Compound, Space group, Functional, Predicted band gap [eV]
AlK3F6, Amm2, ML-DFT (r2SCAN), 7.34
Zr3Al2Zn3, P-1, ML-DFT (r2SCAN), 0.00
Zn8Li16PbGe7S32, P-4, ML-r²SCANh, 2.84
In2ZnCd4Te8, Fdd2, ML-r²SCAN+rVV10, 1.15
HfGaBa3N4, Pnna, ML-DFT (r2SCAN), 0.00
InMo3Sc2B2, I-42m, ML-DFT (r2SCAN), 0.00
NpInCa2O6, P2_1/c, ML-DFT (r2SCAN), 1.03
SnCuCe, R-3m, ML-DFT (r2SCAN), 0.00
Y5In2As6Ir9Ru, P312, ML-DFT (r2SCAN), 0.00
Np2PdBaSe4, P2_1/c, ML-DFT (r2SCAN), 0.22
Mn3Ag, P21/m, ML-DFT (r2SCAN), 0.00
ThZrAg2As2, C2, ML-DFT (PBEsol), 0.00